# Values estimated by a neural network for materials that may not exist

formula  symmetry  functional  remark  result
Mn$_2$TiN  Cmcm  ML-r²SCAN  -  log moment slope with log volume 1.35
Sc(0001) deposited on WB(112)  -  ML-r2SCAN+rVV10  this method failed a lab check  work of adhesion (at most twice the metal's surface energy) 2.97 J/m²
PrGeGa  Pnma  ML-r²SCAN  -  colour CIELAB (L*) 77.3
CaFe$_2$PdO$_6$  R3  ML-r²SCAN  -  vibrational free energy (1000 K) -201 meV/atom